| Compound | Space group | Method | CBM effective mass [m₀] |
|---|---|---|---|
| RbBe2Ga2CO8 | Pm | ML-DFT (r2SCAN) | 5.1 |
| monoclinic ScMn4VO10 | Pm | ML-hybrid DFT (HSE06) | 1.94 |
| monoclinic C5Cl4CdBr2O5 | P2_1/c | ML-r2SCAN+rVV10 | 7.1 |
| tetragonal Ca2ZrTi3CO12 | P-4m2 | ML-DFT (r2SCAN) | 1.50 |
| monoclinic Rb3NpF7 | Pc | ML-DFT (r2SCAN) | 37 |
| triclinic Po2O3F2 | P-1 | ML-r2SCAN+rVV10 | 0.78 |
| Ca2CoRhO5 | Cmc21 | ML-r2SCAN+U | 10.9 |
| orthorhombic NaSnCH | Pnma | ML-DFT (r2SCAN) | 0.35 |
| monoclinic Ca10MgMn3Sn3O23 | C2 | ML-r2SCAN+U | 6.3 |
| tetragonal Zn2CdHgSe4 | I-42d | ML-DFT (r2SCAN) | 0.087 |
| triclinic Cs13KGe2S2Br14 | P-1 | ML-r2SCAN+rVV10 | 2.24 |
| orthorhombic La8As2O8Se | Pna2_1 | ML-r2SCAN+rVV10 | 1.25 |
| orthorhombic K9Ba5Sb4As3 | Cmce | ML-r2SCAN+rVV10 | 0.73 |
| orthorhombic Cs2ThF6 | Immm | ML-DFT (r2SCAN) | 1.45 |
| orthorhombic SbO(PO4) | P2_12_12_1 | ML-DFT (r2SCAN) | 0.52 |
| NaPrZrO4 | P1 | ML-DFT (r2SCAN) | 1.04 |
| hexagonal NaY3SnS7 | P6_3 | ML-DFT (r2SCAN) | 1.11 |
| monoclinic lanthanum nickel manganese oxide | - | ML-r2SCAN+U, without spin-orbit coupling, over all directions | 1.29 |
| monoclinic mercury gallium telluride | P2_1 | ML-r2SCAN+rVV10 | 0.248 |
| triclinic Sr4V3PF28 | P-1 | ML-DFT (r2SCAN) | 30 |
| monoclinic KLuSnTe3 | P2_1/m | ML-r2SCAN+rVV10 | 0.40 |
| triclinic AlPNBr5 | P-1 | ML-r2SCAN+rVV10 | 3.3 |
| triclinic C9H10N4O2 | P-1 | ML-r2SCAN+rVV10 | 6.4 |
| monoclinic Cs6H5F | C2/m | ML-DFT (r2SCAN) | 0.61 |